ML-r2SCAN meta-GGA predicts that GaAs (001) contacted by W2B has an interface energy of 2.08 J/m².
ML-r2SCAN meta-GGA predicts that BP (001) contacted by ZrC has an interface energy of 1.09 J/m².
ML-r2SCAN meta-GGA predicts that CdS (0001) contacted by PdZn has an interface energy of 0.83 J/m².
ML-r2SCAN meta-GGA gives Ge (001) contacted by Ru2B3 an interface energy of 1.29 J/m².
ML-r2SCAN meta-GGA predicts that AlN (0001) contacted by Au has an interface energy of 1.80 J/m².
ML-r2SCAN meta-GGA gives Cd2SeTe (110) contacted by CoIn2 an interface energy of 0.44 J/m².
ML-r2SCAN meta-GGA gives MoN on β-Ga2O3(001) an interface energy of -2.15 J/m².
ML-r2SCAN meta-GGA gives MoP on Si(111) an interface energy of 1.27 J/m².
ML-r2SCAN meta-GGA predicts that GaSb (110) contacted by Ca has an interface energy of -2.90 J/m².
ML-r2SCAN meta-GGA predicts that InAlP2 (001) contacted by VRh3 has an interface energy of -0.08 J/m².
ML-r2SCAN meta-GGA gives AlSb (001) contacted by RuSb an interface energy of 0.49 J/m².
ML-r2SCAN meta-GGA gives InGaP2 (110) contacted by VP an interface energy of 1.44 J/m².
ML-r2SCAN meta-GGA predicts that 6H-SiC (0001) contacted by HfIr3 has an interface energy of 1.35 J/m².
ML-r2SCAN meta-GGA predicts that 6H-SiC (000-1) contacted by WN has an interface energy of -0.76 J/m².
ML-r2SCAN meta-GGA gives PtAl2 on β-Ga2O3(100) an interface energy of -2.36 J/m².
ML-r2SCAN meta-GGA gives InAlAs2 (001) contacted by VSi2 an interface energy of 1.68 J/m².
ML-r2SCAN meta-GGA predicts that LuSi on β-Ga2O3(010) has an interface energy of -2.27 J/m².
ML-r2SCAN meta-GGA gives TiIr3 on SiGe(001) an interface energy of 0.20 J/m².
ML-r2SCAN meta-GGA gives H-terminated diamond (110) contacted by Y5Si3 an interface energy of 0.34 J/m².
ML-r2SCAN meta-GGA gives LaGe on α-Ga2O3(0001) an interface energy of -4.02 J/m².
ML-r2SCAN meta-GGA gives InGaAs2 (110) contacted by Ta2AlC an interface energy of 0.63 J/m².
ML-r2SCAN meta-GGA gives HfOs on Si(001) an interface energy of 1.07 J/m².
ML-r2SCAN meta-GGA gives SiGe (001) contacted by Au2Ga an interface energy of 0.45 J/m².
ML-r2SCAN meta-GGA predicts that TaRu on ZnS(110) has an interface energy of 0.70 J/m².